Task: estimate the ML-DFT (r2SCAN) result for Zn2InTaO6 (space group R3).
Answer: formation enthalpy -2.2 eV/atom